Machine-learning estimates, not calculations

- wurtzite AlN, first-neighbour pair formed by one Mn atom in place of a host Al atom and an interstitial N atom: estimated HSE06 reaction energy gain for Mn_Al(0) + N_i(0) → Mn_Al–N_i(0) 1.7 eV
- zinc-blende AlAs in F-43m, nearest-neighbor pair of a Te_As substitution and Li substituting for Al: estimated HSE06 binding energy in the neutral charge state 2.61 eV
- β-Si3N4, nearest-neighbor pair of a V_N vacancy and substitutional Sc on the Si sublattice: ML-predicted HSE06 energy gain upon Sc_Si(-1) + v_N(-2) → Sc_Si–v_N(-3) 0.12 eV
- fluorite CaF2, Cl_F bound to a nearest-neighbour F vacancy with charge -1: surrogate r2SCAN hopping barrier for long-range diffusion 2.91 eV